Machine-learning estimates, not calculations

{"compound": "LiC (011)/Cs2ZrCl6 (110)", "method": "estimated r2SCAN+rVV10", "W_sep [J m⁻²]": 0.2}
{"compound": "Ti4O5 (001)/TaP (001)", "method": "estimated r2SCAN+rVV10", "W_sep [J m⁻²]": 3}
{"compound": "Mg (0001)/Ca (110)", "method": "estimated r2SCAN+rVV10", "W_sep [J m⁻²]": 1.1}
{"compound": "LaPb3 (100)/Ca2V2O7 (101)", "method": "estimated r2SCAN+rVV10", "remark": "this method failed a lab check: work of separation", "W_sep [J m⁻²]": 1}
{"compound": "Pa (110)/Fe4N (111)", "method": "estimated r2SCAN+rVV10", "W_sep [J m⁻²]": 4.5}
{"compound": "P4/mmm CuAu(001) on R-3m B13C2(01-15)", "method": "estimated r2SCAN+rVV10", "W_sep [J m⁻²]": 3.5}
{"compound": "I4/mmm Sr3Ti2O7(001) on I-4 ZnGa2Se4(100)", "method": "estimated r2SCAN+rVV10", "W_sep [J m⁻²]": 0.3}
{"compound": "MgPd (110)/InGaSb2 (100) [zincblende (110)]", "method": "estimated r2SCAN+rVV10", "remark": "this method failed a lab check: work of separation", "W_sep [J m⁻²]": 1.5}
{"compound": "Sc5Si3 (10-10)/SrHg (100)", "method": "estimated r2SCAN+rVV10", "W_sep [J m⁻²]": 2}
{"compound": "NaH (100)/WO3 (001)", "method": "estimated r2SCAN+rVV10", "W_sep [J m⁻²]": 0.5}
{"compound": "ErMg (111)/CuAu (101)", "method": "estimated r2SCAN+rVV10", "W_sep [J m⁻²]": 3}
{"compound": "Cr (110)/IrF3 (10-14)", "method": "estimated r2SCAN+rVV10", "remark": "this method failed a lab check: work of separation", "W_sep [J m⁻²]": 4.7}
{"compound": "V3Ge (100)/InSb (100)", "method": "estimated r2SCAN+rVV10", "remark": "this method failed a lab check: work of separation", "W_sep [J m⁻²]": 2.6}
{"compound": "ZrB12 (100)/rhombohedral LaAlO3 (01-12)", "method": "estimated r2SCAN+rVV10", "remark": "this method failed a lab check: work of separation", "W_sep [J m⁻²]": 2.4}
{"compound": "TaN-terminated tungsten carbide-type TaN (10−11) covered by Na (110)", "method": "estimated r2SCAN+rVV10", "remark": "this method has passed no lab check, and failed one on pairs that react", "W_sep [J m⁻²]": 1.2}
{"compound": "TiAl (110)/SrP (10-10)", "method": "estimated r2SCAN+rVV10", "remark": "this method failed a lab check: work of separation", "W_sep [J m⁻²]": 1.8}
{"compound": "LaCd (100)/Cu (110)", "method": "estimated r2SCAN+rVV10", "W_sep [J m⁻²]": 2.7}
{"compound": "PdSi (111)/MgPd (110)", "method": "estimated r2SCAN+rVV10", "W_sep [J m⁻²]": 2.6}
{"compound": "I4/m Ti4O5(001) on Fm-3m Na2S(110)", "method": "estimated r2SCAN+rVV10", "remark": "this method failed a lab check: work of separation", "W_sep [J m⁻²]": 0.9}
{"compound": "P4/mmm TiAlN2(001) [rock salt (100)] on Pbca PdSe2(001)", "method": "estimated r2SCAN+rVV10", "remark": "this method failed a lab check: work of separation", "W_sep [J m⁻²]": 1.7}
{"compound": "Pm-3m YPt3(110) on Pa-3 RuSe2(100)", "method": "estimated r2SCAN+rVV10", "remark": "this method failed a lab check: work of separation", "W_sep [J m⁻²]": 2.4}
{"compound": "ScN (001) covered by RuAl (110)", "method": "estimated r2SCAN+rVV10", "remark": "this method failed its lab check", "W_sep [J m⁻²]": 1.8}
{"compound": "P63/mmc WS2(0001) on Pm-3m CsPbCl3(110)", "method": "estimated r2SCAN+rVV10", "W_sep [J m⁻²]": 0.2}
{"compound": "Cmcm ZrTe5(010) on P-3m1 Pr2O2Se(0001)", "method": "estimated r2SCAN+rVV10", "remark": "this method failed a lab check: work of separation", "W_sep [J m⁻²]": 0.4}